{"formula": "Na₂AlWO₅F", "sg": "P2₁/c", "xc": "ML-DFT (r2SCAN)", "mean electron mass [m_e]": 2.61}
{"formula": "TaPO₄", "sg": "C2/m", "xc": "ML-r²SCAN+U", "mean electron mass [m_e]": 1.39}